These calculated values have been blurred a little, so none is exact.

The approximate r2SCAN (VASP, relaxed) result for the segregation energy ΔE_seg vs. bulk of B for Si in plane 4 (site 1, with 1 Ge and 3 Si as neighbours) at a contact of amorphous Ti0.33(Si,Ge)0.67 on Si0.5Ge0.5, sample 4 is -0.20 eV.
The entry for substitutional As on Si site 4 of plane 4, with 4 Si nearest neighbors, in sample 26 of an amorphous Ti0.50Si0.50 contact to Si records the approximate r2SCAN (Ansatz, unrelaxed, k points: 4) segregation energy ΔE_seg vs. bulk as 0.0 eV.
The segregation energy ΔE_seg vs. bulk for Al substituting for Si in plane 4 (site 3, 4 Si neighbors) at the a-Ti0.50Si0.50/Si interface, wide sample 3, according to approximate r2SCAN (Ansatz, unrelaxed, k points: 3), is -0.90 eV.
Applied to Sn for Si in the film (site 7, with 7 Ti and 2 Si as neighbours) at a contact of amorphous Ti0.62Si0.38 on Si, sample 4, approximate r2SCAN (VASP, relaxed, spin orbit: False) gives the segregation energy ΔE_seg vs. bulk as about 1.05 eV.
Approximate HSE06+SOC puts the segregation energy ΔE_seg vs. bulk for Si-site As at the junction of amorphous Ti0.50(Si,Ge)0.50 with Si0.5Ge0.5 (wide sample no. 10, plane 3, site no. 2, local environment: 2 Ge, 2 Si) at about -0.6 eV.
Approximate HSE06+SOC predicts the segregation energy ΔE_seg vs. bulk for Sb for Ge in the film (site 3, with 1 Ti and 3 Ge as neighbours) at a contact of amorphous Ti0.50(Si,Ge)0.50 on Si0.5Ge0.5, sample 11 to be -1.59 eV.
Property: segregation energy ΔE_seg vs. bulk; system: Ga for Ge in plane 4 (site 3, with 1 Ge and 3 Si as neighbours) at a contact of amorphous Ti0.50(Si,Ge)0.50 on Si0.5Ge0.5, sample 2; approximate r2SCAN (VASP, relaxed) value: about -0.37 eV.
Within approximate r2SCAN (VASP, unrelaxed, k points: 4), the segregation energy ΔE_seg vs. bulk for the P-for-Ge substitution at plane 3, site 2 (3 Ge + 1 Si coordination) in a-Ni0.50(Si,Ge)0.50-on-Si0.5Ge0.5 contact sample 3 comes to about -0.7 eV.
For reference, the approximate HSE06+SOC segregation energy ΔE_seg vs. bulk for P at film void site 2 (neighbors Zr ×3, Si ×3) in a-Zr0.50Si0.50/Si contact stack sample #2 is -1.94 eV.
The approximate HSE06+SOC prediction for the segregation energy ΔE_seg vs. bulk of the Al_Si impurity at film site 20 in wide sample 3 of the Si/a-Ti0.50Si0.50 interface (local coordination 6 Ti + 4 Si) is -1.06 eV.
For Si-site B at the junction of amorphous Ti0.50Si0.50 with Si (wide sample no. 6, plane 1, site no. 5, local environment: 1 Ti, 4 Si), the segregation energy ΔE_seg vs. bulk at the approximate r2SCAN (VASP, relaxed, k points: 3) level of theory is -0.4 eV.
Our approximate HSE06+SOC estimate of the segregation energy ΔE_seg vs. bulk for sample 3 of Si0.5Ge0.5 contacted by amorphous Ti0.33(Si,Ge)0.67 with the Si atom at site 1 of plane 3 (adjacent to 1 Ge and 3 Si) replaced by Sn is 0.25 eV.
Result for sample 13 of Si0.5Ge0.5 contacted by amorphous Ti0.50(Si,Ge)0.50 with the Si atom at site 1 of plane 3 (adjacent to 1 Ge and 3 Si) replaced by B, approximate r2SCAN (Ansatz, on VASP's structure) level, segregation energy ΔE_seg vs. bulk: -0.26 eV.
For the segregation energy ΔE_seg vs. bulk for Se_Ge at the a-Ti0.50(Si,Ge)0.50/Si0.5Ge0.5 interface (layer 1, site 2, neighbors: 3 Ti + 2 Ge + 1 Si, sample 2), the approximate r2SCAN (VASP, relaxed) value is about -2.54 eV.
If you need the segregation energy ΔE_seg vs. bulk for substitutional Sb on Si site 1 of plane 3, with 4 Si nearest neighbors, in sample 7 of an amorphous Ti0.50Si0.50 contact to Si, approximate r2SCAN (VASP, relaxed, spin orbit: False) gives 0.15 eV.
The approximate HSE06+SOC segregation energy ΔE_seg vs. bulk for the P-doped a-Ti0.50(Si,Ge)0.50/Si0.5Ge0.5 contact (sample 2, dopant on Ge site 4 in plane 3, next to 4 Si) is -0.43 eV.
